Surrogate-model predictions

α-quartz silicon(IV) oxide (space group P3₂21), defect pair of an arsenic dopant on an oxygen site and a fluorine dopant on an oxygen site by ML-predicted HSE06 -> complex binding energy (neutral pair from neutral constituents, isolated defects minus complex) 4.18 eV
monoclinic hafnium(IV) oxide, defect pair of a boron dopant on a hafnium site and manganese in an interstitial position by ML-predicted HSE06 -> complex binding energy (neutral pair from neutral constituents, isolated defects minus complex) 4.6 eV
diamond (carbon), defect pair of chromium in an interstitial position and copper in an interstitial position by surrogate HSE06 (remark: shallow levels aren't counted) -> E(0/-) - E_VBM 4.83 eV
c-boron nitride, defect pair of a tin dopant on a boron site and cobalt in an interstitial position by estimated HSE06 (remark: shallow levels aren't counted) -> E(2+/+) - E_VBM 3.31 eV